Nb(110)/ML PtS2 contact by ML-r2SCAN+rVV10 -> unrelaxed work of separation W_sep 5.05 J m-2
Cd2SiAg4SnS8 (I-4) by an ML model of a calculation of effective masses (r2SCAN on HSE06+D3's structure, without spin-orbit coupling) -> ⟨m_h*⟩ 1.35 m0
CaPtF6(12-32) (R-3) with a Nb4O5(101) (P42/nmc) overlayer by ML-r2SCAN+rVV10 with HSE06 band edges (remark: this method failed a lab check) -> Schottky barrier height for electrons 1.17 eV
NbAl3/N-terminated diamond(001) contact by ML-r²SCAN -> energy per unit interface area 2.34 J m-2
a-Si0.9Y0.1O0.78N0.78 by ML-r²SCAN (remark: a learned potential made the glass) -> zero-frequency dielectric constant 7.6
orthorhombic LaFe2SnN (Cmcm) by ML-r²SCAN -> Drude plasma energy ħΩ_p 1.15 eV
monoclinic CoNiPtSi6 (P2/m) by ML-r²SCAN -> estimated band gap 0.00 eV
alpha-elemental chromium, Mo as a dilute alloying solute by ML-r²SCAN -> enthalpy of solution from the pure element 0.59 eV